Machine-learning estimates for materials that may not exist (not first-principles results)

amorphous Sn64La19Zr17 oxynitride with 41% N
functional: ML-r2SCAN with HSE06's shift
remark: a learned potential made the glass; this method failed a lab check
estimated band gap energy by the Tauc method: 2.47 eV